Machine-learning estimates, not calculations

We ran ML-r2SCAN+rVV10 on NbAu2 (10-10) deposited on NiSi (111) and found that its work of separation is 4.1 J m⁻².
When Au (111) deposited on ThOS (001) is calculated with ML-r2SCAN+rVV10 (remark: this method failed a lab check: work of separation), the work of separation is 0.8 J m⁻².
We ran ML-r2SCAN+rVV10 on TaB (010) deposited on Bi (01-12) and found that its work of separation is 2.9 J m⁻².
We ran ML-r2SCAN+rVV10 on TmAu (111) deposited on GeS (100) (remark: this method failed a lab check: work of separation) and found that its work of separation is 1.9 J m⁻².
We ran ML-r2SCAN+rVV10 on ScB2 (0001) deposited on PbO (100) (remark: this method failed a lab check: work of separation) and found that its work of separation is 0.8 J m⁻².
When Cu (111) deposited on LaSn3 (100) is calculated with ML-r2SCAN+rVV10, the work of separation is 2.2 J m⁻².
We ran ML-r2SCAN+rVV10 on Fe2B (101) deposited on PtSb (10-10) and found that its work of separation is 2.1 J m⁻².
We ran ML-r2SCAN+rVV10 on Ta (110) deposited on FeNi3 (100) and found that its work of separation is 5.4 J m⁻².